Machine-learning estimates, not calculations

{"formula": "cubic Al(100)/rhombohedral BaSnF6(11-20) junction", "xc": "surrogate r2SCAN+rVV10", "remark": "this method failed a lab check: work of separation", "separation work [J/m²]": 0.3}
{"formula": "tetragonal PdS(001)/cubic BaSnO3(100) junction", "xc": "surrogate r2SCAN+rVV10", "separation work [J/m²]": 1.2}
{"formula": "tetragonal MnIr(110)/cubic Mo3Ge(111) junction", "xc": "surrogate r2SCAN+rVV10", "separation work [J/m²]": 4.4}
{"formula": "Au(111) in contact with KBr(110)", "xc": "surrogate r2SCAN+rVV10", "remark": "this method failed a lab check: a work of adhesion's change between two substrates", "ideal work of separation (W_sep) [J/m²]": 0.5}
{"formula": "Pm-3m LiTl(110) on Pm-3m VIr3(110)", "xc": "surrogate r2SCAN+rVV10", "separation work [J/m²]": 3.2}
{"formula": "hexagonal Zr3Al3C5(0001)/cubic InAs(110) junction", "xc": "surrogate r2SCAN+rVV10", "remark": "this method failed a lab check: work of separation", "separation work [J/m²]": 1.6}
{"formula": "cubic TiN(100)/cubic YSe(100) junction", "xc": "surrogate r2SCAN+rVV10", "separation work [J/m²]": 1}
{"formula": "orthorhombic PdSi(011)/cubic Ag(100) junction", "xc": "surrogate r2SCAN+rVV10", "separation work [J/m²]": 2.1}
{"formula": "cubic Nb3Sn(100)/cubic TbN(100) junction", "xc": "surrogate r2SCAN+rVV10", "remark": "this method failed a lab check: work of separation", "separation work [J/m²]": 2.5}
{"formula": "Fm-3m ThN(110) on I-4 Cu2ZnSnS4(100)", "xc": "surrogate r2SCAN+rVV10", "remark": "this method failed a lab check: work of separation", "separation work [J/m²]": 2.1}
{"formula": "rhombohedral LiPb(10-11)/rhombohedral AlF3(01-12) junction", "xc": "surrogate r2SCAN+rVV10", "remark": "this method failed a lab check: work of separation", "separation work [J/m²]": 0.8}
{"formula": "P63/mmc Co(10-11) on P21/m Nb2Se3(10-1)", "xc": "surrogate r2SCAN+rVV10", "separation work [J/m²]": 1.6}
{"formula": "P4/mbm Nb3Si2(111) on Pm-3m LaZn(100)", "xc": "surrogate r2SCAN+rVV10", "separation work [J/m²]": 3.1}
{"formula": "cubic Cu3VSe4(110)/cubic GaAs(110) junction", "xc": "surrogate r2SCAN+rVV10", "separation work [J/m²]": 0.8}
{"formula": "Na(110) in contact with corundum-structured Al2O3(01−12)", "xc": "surrogate r2SCAN+rVV10", "remark": "this method failed a lab check: a work of adhesion's change between two substrates", "ideal work of separation (W_sep) [J/m²]": 0.7}
{"formula": "cubic Ag(110)/hexagonal CuI(11-20) junction", "xc": "surrogate r2SCAN+rVV10", "remark": "this method failed a lab check: work of separation", "separation work [J/m²]": 0.7}
{"formula": "Hf(0001) on O-ended PtCoO2(0001) (delafossite structure)", "xc": "surrogate r2SCAN+rVV10", "remark": "this method has passed no lab check, and failed one on pairs that react", "ideal work of separation (W_sep) [J/m²]": 5.9}
{"formula": "cubic SrTl(100)/cubic SrPd2(110) junction", "xc": "surrogate r2SCAN+rVV10", "separation work [J/m²]": 2.2}
{"formula": "Li(110) in contact with MgF2(101)", "xc": "surrogate r2SCAN+rVV10", "remark": "this method failed a lab check: a work of adhesion's change between two substrates", "ideal work of separation (W_sep) [J/m²]": 0.7}
{"formula": "Pm-3m Ti3InN(110) on P-4m2 InGaP2(001) [zincblende (100)]", "xc": "surrogate r2SCAN+rVV10", "remark": "this method failed a lab check: work of separation", "separation work [J/m²]": 4}
{"formula": "cubic TiN(100)/rhombohedral Ti5Al2C3(0001) junction", "xc": "surrogate r2SCAN+rVV10", "separation work [J/m²]": 3}
{"formula": "P-62m TaN(11-20) on R-3m Ti8C5(01-12)", "xc": "surrogate r2SCAN+rVV10", "separation work [J/m²]": 2.9}
{"formula": "tetragonal Pd4Se(110)/trigonal Ag2BaS2(0001) junction", "xc": "surrogate r2SCAN+rVV10", "remark": "this method failed a lab check: work of separation", "separation work [J/m²]": 1.8}
{"formula": "Im-3m Cr(110) on P42/mnm CrO2(110)", "xc": "surrogate r2SCAN+rVV10", "separation work [J/m²]": 3}